Be7P (Cmcm)
functional: ML-DFT (r2SCAN)
cohesive energy: 3.68 eV/atom

BaMg8Ag6Rh9 (Cmmm)
functional: ML-DFT (r2SCAN)
interband ε2 (3 eV): 9.4

GaAs1−xSbx (x = 0.3125)/InAs1−xPx (x = 0.3125) heterojunction, (001) orientation, at the in-plane lattice constant of GaAs
functional: ML-HSE06 + spin-orbit coupling
estimated second layer's gap: 0.68 eV

NiPt2S4 (P2/m)
functional: ML-HSE06+D3
volume: 16.5 Å³/atom

Nb3La(PO4)6 (Pc)
functional: ML-r2SCAN shifted to the HSE06 gap
Abbe number: 30.3

tetragonal RbN3(101)/tetragonal SnO2(100) junction
functional: ML-r2SCAN+rVV10
interface dipole: -1.98 eV

Ca2ZnUO6 (P21/c), at 300 K
functional: ML-DFT (r2SCAN)
median free path (heat carriers): 16.7 nm

MgRuRhPt (Pmmm)
functional: ML-DFT (r2SCAN)
mean interband ε2 from 800 to 2500 nm: 68.3